A fitted model's guesses for possibly hypothetical materials (not first-principles results):

ML-r2SCAN+rVV10 gives the (11-20) surface of Pt3InAs [P-6m2] a vacuum work function of 4.87 eV.

ML-r²SCAN gives Y2As4O13 [C2221] an ε_elec from r2SCAN of 2.94.

ML-r2SCAN+rVV10 predicts that glassy Si–Ca–Lu–O–N (21 at.% Si, 17.1 at.% Ca, 5.7 at.% Lu, 33.1 at.% O and 23 at.% N) (remark: a learned potential made the glass) has a volumetric mass density of 3.73 g cm⁻³.

ML-r²SCAN predicts that NiRhZn [P4/mmm] (remark: without LO-TO splitting) has a highest Γ-point phonon frequency of 256 cm^-1.

ML-r2SCAN+rVV10 gives glassy SbTeSe (atomic ratio Sb:Te:Se = 15:49:36) (remark: a learned potential made the glass) a formation energy relative to the pure elements of 0.02 eV atom⁻¹.

ML-r2SCAN+rVV10 gives MgPd2F6 [C2/m] a CBM effective mass of 3.7 m0.

ML-HSE06 predicts that glassy Si₁₄.₅Ta₁₃Y₂.₅Ti₁.₆O₆₈.₄ (remark: a learned potential made the glass) has an estimated E_g (with band tails) of 4.88 eV.

ML-r2SCAN+rVV10 with HSE06 band edges gives tantalum(110) bonded to gallium oxide (010) (β-gallia structure) a Schottky barrier Φ_n of 0.47 eV.

ML-r²SCAN predicts that ZrTaTc₂ [Fm-3m] has a Drude plasma frequency of 6.45 eV.

ML-r2SCAN with HSE06 band edges predicts that a film of NbAu₂ on silicon(100) (remark: this method failed a lab check) has a Schottky barrier Φ_n of 0.52 eV.

ML-r2SCAN+U gives Zn2WMoO6 [P21/c] (at 300 K) a k_L (no isotope scattering) of 4.0 W/m-K.

ML-r2SCAN+rVV10 gives CuZn(110) bonded to molybdenum dioxide (100) (tugarinovite structure) (remark: this method failed a lab check) an interfacial work of separation of 1.25 J/m².